{"formula": "AgCd2InS4", "sg": "Cmmm", "case": "neutral point defect V_Ag, Ag-rich", "xc": "ML-r²SCAN+rVV10", "E_f [eV]": 0.53}
{"formula": "La16VSnTe4As6S4", "sg": "R-3m", "xc": "ML-r²SCAN+rVV10", "rigidity modulus [GPa]": 38.6}
{"formula": "Mg3CoGa2", "sg": "P4/mmm", "case": "(103) surface", "xc": "ML-r2SCAN", "work function [eV]": 3.86}
{"formula": "Sr0.5Ca0.5Hf0.5Sn0.5O3/BaTiO3 heterojunction on a (001) Ba0.5Ca0.5Hf0.75Ge0.25O3 substrate", "xc": "an ML model of a dielectric-dependent hybrid with spin–orbit coupling", "remark": "this method failed a lab check", "hole barrier from the first layer into the second layer [eV]": -1.01}
{"formula": "Mn2O(SeO3)2", "sg": "Pba2", "xc": "ML-r²SCAN+rVV10", "hole eff. mass [m_e]": 5.5}
{"formula": "Pm-3m YPd3(111) on R-3 NaBiO3(0001)", "xc": "ML-r²SCAN+rVV10 with HSE06 band edges", "remark": "this method failed a lab check", "n-type Schottky barrier [eV]": -0.78}
{"formula": "PtAg4Zn5", "sg": "P4/mmm", "xc": "ML-r2SCAN", "plasma frequency [eV]": 8.05}
{"formula": "BiInTe2", "sg": "R-3m", "xc": "ML-r²SCAN+rVV10, quasi-harmonic to first order", "r2SCAN-calculated average linear thermal expansivity at T = 300 K [ppm/°C]": 21.7}
{"formula": "SrNb2O6 (strontium metaniobate)", "sg": "C222", "case": "neutral point defect V_Nb, Nb-rich", "xc": "ML-r2SCAN", "E_f [eV]": 13.76}
{"formula": "Hf2Ni2InSb", "sg": "I-42d", "case": "point defect Mg_Sb", "xc": "ML-r²SCAN with HSE06 band edges", "remark": "further charges may be stable", "(-/0) acceptor level above the valence band [eV]": 0.02}
{"formula": "CaNi2N2", "sg": "I4/mcm", "xc": "ML-r2SCAN", "plasma frequency [eV]": 3.33}
{"formula": "YB12 on GaP(110)", "xc": "ML-r2SCAN", "interface energy [J m-2]": 1.56}
{"formula": "MgHf2N3", "sg": "P-3m1", "xc": "ML-r2SCAN", "electron-phonon resistivity at 300 K [uOhm cm]": 45.1}
{"formula": "Sc2Hf3N6", "sg": "C2/m", "case": "(10-1) surface", "xc": "ML-r2SCAN", "ionization energy [eV]": 4.19}
{"formula": "AlxGa1−xSb (x = 0.6875)/MgSe1−xTex (x = 0.125) heterojunction on a (110) InAs substrate", "xc": "ML-HSE06 with spin–orbit coupling", "remark": "this method failed a lab check", "hole barrier from the first layer into the second layer [eV]": 2.03}
{"formula": "BaSrCo", "sg": "I4mm", "xc": "ML-r2SCAN", "ΔHf [eV/atom]": 0.21}